Surrogate-model predictions

tetragonal Hf5Te4(110) deposited on rhombohedral NaTlO2(10-14) by estimated r2SCAN+rVV10 (remark: this method failed a lab check: work of separation) → interfacial work of separation 1.8 J/m²
Pm-3m TiRu(100) on Pm-3m ErMg(110) by estimated r2SCAN+rVV10 → interfacial work of separation 3.9 J/m²
hexagonal Dy(0001) deposited on rhombohedral KSmS2(10-14) by estimated r2SCAN+rVV10 (remark: this method failed a lab check: work of separation) → interfacial work of separation 1.2 J/m²
cubic YPo(100) deposited on rutile IrO2(110) by estimated r2SCAN+rVV10 → interfacial work of separation 3.6 J/m²
oP10-CrB4(100) deposited on face-centered cubic Ag(110) by estimated r2SCAN+rVV10 → interfacial work of separation 2.6 J/m²
Fm-3m Cu(110) on Im-3 CoSb3(110) by estimated r2SCAN+rVV10 (remark: this method failed a lab check: work of separation) → interfacial work of separation 2.2 J/m²
hexagonal Dy(0001) deposited on palmierite-type Sr3V2O8(0001) by estimated r2SCAN+rVV10 (remark: this method failed a lab check: work of separation) → interfacial work of separation 1.3 J/m²
Fm-3m Co(110) on P3121 IrGe4(0001) by estimated r2SCAN+rVV10 → interfacial work of separation 3.5 J/m²
cubic CoSi(100) deposited on triclinic Te3SeO8(001) by estimated r2SCAN+rVV10 (remark: this method failed a lab check: work of separation) → interfacial work of separation 0.8 J/m²
body-centered tetragonal In(101) deposited on TiSi2-type RuAl2(001) by estimated r2SCAN+rVV10 (remark: this method failed a lab check: work of separation) → interfacial work of separation 1.9 J/m²
cubic BaSnO3(100) deposited on cubic InSb(100) by estimated r2SCAN+rVV10 → interfacial work of separation 1.1 J/m²
FeSi-type RhSi(110) with a CuAu(101) overlayer by estimated r2SCAN+rVV10 (remark: this method has passed no lab check, and failed one on pairs that react) → interfacial work of separation 2.6 J/m²
tetragonal NbAs(001) deposited on orthorhombic V2C(111) by estimated r2SCAN+rVV10 → interfacial work of separation 4.5 J/m²
hexagonal ZnO(0001)A deposited on orthorhombic AlInN2(010) [wurtzite (10-10)] by estimated r2SCAN+rVV10 → interfacial work of separation 2.5 J/m²
tetragonal Mn2Au(001) deposited on CrB-type TaB(001) by estimated r2SCAN+rVV10 → interfacial work of separation 4.3 J/m²
hexagonal BeO(11-20) deposited on orthorhombic Ca2Si(100) by estimated r2SCAN+rVV10 → interfacial work of separation 0.6 J/m²
tetragonal MnPd(101) deposited on orthorhombic Ca2Si(001) by estimated r2SCAN+rVV10 (remark: this method failed a lab check: work of separation) → interfacial work of separation 2.2 J/m²
Pm-3m SrTl(100) on I4/m Ba2CaWO6(110) by estimated r2SCAN+rVV10 (remark: this method failed a lab check: work of separation) → interfacial work of separation 2 J/m²
rhombohedral Ti5Al2C3(0001) deposited on orthorhombic Na2PtO2(011) by estimated r2SCAN+rVV10 (remark: this method failed a lab check: work of separation) → interfacial work of separation 1.9 J/m²
tetragonal Hf5Te4(110) deposited on hexagonal Pd2Ge(11-21) by estimated r2SCAN+rVV10 → interfacial work of separation 1.8 J/m²
brownmillerite-type Ca2Al2O5(010) deposited on orthorhombic Ca2Ga2O5(010) by estimated r2SCAN+rVV10 → interfacial work of separation 3.3 J/m²
tetragonal TiSb2(110) deposited on cubic AlP(110) by estimated r2SCAN+rVV10 (remark: this method failed a lab check: work of separation) → interfacial work of separation 1.1 J/m²
hexagonal AlB2(0001) deposited on zinc-blende ZnTe(100) by estimated r2SCAN+rVV10 (remark: this method failed a lab check: work of separation) → interfacial work of separation 0.5 J/m²
I4/mcm Nb5Si3(110) on Pm-3m MgAg(100) by estimated r2SCAN+rVV10 → interfacial work of separation 2.6 J/m²
I4/mmm TiAl3(101) on Cmcm ZrSi2(001) by estimated r2SCAN+rVV10 → interfacial work of separation 3 J/m²
γ′-Cu3Al(021) deposited on orthorhombic NbB(001) by estimated r2SCAN+rVV10 → interfacial work of separation 4 J/m²
CsCl-type TlCl(100) deposited on pyroxene-type BiGaO3(001) by estimated r2SCAN+rVV10 → interfacial work of separation 0.3 J/m²
hexagonal TaSi2(10-11) deposited on rhombohedral AlF3(01-12) by estimated r2SCAN+rVV10 (remark: this method failed a lab check: work of separation) → interfacial work of separation 0.5 J/m²
Pbca PdSe2(001) on F-43m CdS(100) by estimated r2SCAN+rVV10 → interfacial work of separation 0.5 J/m²
Ru(0001) on B2O3(01−11) (trigonal boria structure) by estimated r2SCAN+rVV10 (remark: this method failed a lab check: a work of adhesion's change between two substrates) → interfacial work of separation 0.6 J/m²
tetragonal NbTe4(100) deposited on hexagonal LiPd(10-10) by estimated r2SCAN+rVV10 → interfacial work of separation 1.6 J/m²
orthorhombic Ta3N5(001) deposited on tetragonal Ga2Te5(101) by estimated r2SCAN+rVV10 → interfacial work of separation 0.6 J/m²